Output of a DFT surrogate for real and hypothetical materials (not first-principles results).

Calculations on the (001) surface of Ir4Se5 (Pna21) with ML-r2SCAN+D4 yield a surface energy of 0.92 J/m2. Calculations on the (010) surface of ScCuSn2 (Cmcm) with ML-DFT (r2SCAN) yield a surface energy of 0.59 J/m2. With ML-DFT (r2SCAN), we obtain for the Dy3Al5O12 (110) surface (Ia-3d) a surface energy of 2.27 J/m2. With ML-DFT (r2SCAN), we obtain for the (103) surface of Sm2VMn3Si4 (P-4m2) a surface energy of 1.49 J/m2. With ML-DFT (r2SCAN), we obtain for the Ir2ZnAl (001) surface (P4/mmm) a surface energy of 2.48 J/m2. With ML-DFT (PBEsol), we obtain for the Ca3Pd2 (11-20) surface (R-3) a surface energy of 0.75 J/m2. Calculations on the YIrH6 (10-10) surface (R-3m) with ML-DFT (r2SCAN) yield a surface energy of 0.38 J/m2. With ML-r2SCAN+U, we obtain for the Ge2MgF7 (100) surface (C2221) a surface energy of 0.24 J/m2. Calculations on the Zn2Cu2Te3Pd5 (30-32) surface (P321) with ML-DFT (r2SCAN) yield a surface energy of 0.64 J/m2. With ML-DFT (r2SCAN), we obtain for the Ta4InN2 (131) surface (Cmcm) a surface energy of 1.65 J/m2. With ML-DFT (r2SCAN), we obtain for the Na3CaTbCr4O16 (1-10) surface (P-1) a surface energy of 0.38 J/m2. With ML-DFT (r2SCAN), we obtain for the (111) surface of Y6Au2NC (Fm-3m) a surface energy of 1.29 J/m2. Calculations on the Li7CdPd4La4 (110) surface (P-43m) with ML-r2SCAN+rVV10 yield a surface energy of 0.91 J/m2. Calculations on the PdIn (001) surface (Cmc21) with ML-DFT (r2SCAN) yield a surface energy of 1.10 J/m2. With ML-DFT (r2SCAN), we obtain for the CoAu7 (111) surface (Fm-3m) a surface energy of 0.95 J/m2. Calculations on the HoYRu2B4 (010) surface (Pmc21) with ML-r2SCAN+rVV10 yield a surface energy of 2.38 J/m2. Calculations on the Cd3AlS6 (10-14) surface (R3) with ML-DFT (r2SCAN) yield a surface energy of 0.25 J/m2. Calculations on the Nb6Mg7 (10-14) surface (R-3m) with ML-DFT (r2SCAN) yield a surface energy of 1.50 J/m2. With ML-DFT (r2SCAN), we obtain for the La3GaSe2 (001) surface (Immm) a surface energy of 0.67 J/m2. With ML-DFT (r2SCAN), we obtain for the ErIr2Al3 (20-21) surface (P6/mmm) a surface energy of 1.74 J/m2. Calculations on the ErTi2Mn9 (0001) surface (R-3m) with ML-DFT (r2SCAN) yield a surface energy of 1.99 J/m2. Calculations on the Zn2SiNi28Sn3 (0001) surface (R-3m) with ML-DFT (r2SCAN) yield a surface energy of 1.55 J/m2. With ML-r2SCAN+rVV10, we obtain for the Cs2PbC14Bi6 (101) surface (Imm2) a surface energy of 0.44 J/m2. Calculations on the (0001) surface of RbNaThCl6 (P-31c) with ML-r2SCAN+rVV10 yield a surface energy of 0.17 J/m2. Calculations on the LiReO2F4 (101) surface (P-421m) with ML-r2SCAN+rVV10 yield a surface energy of 0.25 J/m2. With ML-r2SCAN+rVV10, we obtain for the NaMgCdGaSe4 (210) surface (Pc) a surface energy of 0.49 J/m2. Calculations on the Nd8Sm3EuO18 (111) surface (C2/m) with ML-r2SCAN+rVV10 yield a surface energy of 1.11 J/m2. Calculations on the RaSO4 (11-20) surface (P6222) with ML-DFT (r2SCAN) yield a surface energy of 0.33 J/m2. With ML-r2SCAN+rVV10, we obtain for the CuMgCdSbSe4 (230) surface (Pc) a surface energy of 0.43 J/m2. With ML-DFT (r2SCAN), we obtain for the (110) surface of Mo3Zn2C (P4132) a surface energy of 2.36 J/m2. Calculations on the (111) surface of Ti2ZnGe (F-43m) with ML-DFT (r2SCAN) yield a surface energy of 1.42 J/m2. With ML-DFT (r2SCAN), we obtain for the Ti3W4C7 (10-11) surface (R-3m) a surface energy of 3.40 J/m2.